Estimates for ideal, clean interfaces

Compound & Theory & W$_{sep}$ [J m-2] \\
\hline
WB (001) with a Re (0001) overlayer & ML-predicted r2SCAN+rVV10 & 5.4 \\
Fm-3m K2Te(111) on R-3c CaCO3(10-11) & ML-predicted r2SCAN+rVV10 & 0.5 \\